Neural-network predictions for known or invented materials

We ran ML-DFT-r2SCAN on BaZrP2O8 in P-1, no. 2 and found that its effective longitudinal optical phonon frequency is 52.2 meV.